# Values estimated by a neural network for materials that may not exist

Task: estimate the ML-r2SCAN+rVV10 with HSE06 band edges result for a Mg(10-10)/hexagonal Si<sub>3</sub>N<sub>4</sub>(10-10) Schottky contact (remark: this method failed a lab check).
Answer: electron barrier height 3.30 eV